Within ML-r2SCAN, averaged at 300 K, over all directions, YAg₂ScSe₄ [P2/m] is found to have a mean hole mass of 0.41 mₑ.